ML estimates for real and hypothetical materials (not simulated directly).

ML-r2SCAN+rVV10 run on a-Si₂₁.₆Al₁₁Hf₄O₅₅.₂N₈.₃ (remark: a learned potential made the glass) finished: density = 3.4 g/cm³
ML-r2SCAN+rVV10 run on amorphous Ga39Sn34Si27 oxide (remark: a learned potential made the glass) finished: density = 4.8 g/cm³
ML-r2SCAN+rVV10 run on amorphous Al57Cu43 oxynitride with 47% N (remark: a learned potential made the glass) finished: density = 4.0 g/cm³
ML-r2SCAN+rVV10 run on amorphous Sb48S20Se32 (remark: a learned potential made the glass) finished: density = 5.0 g/cm³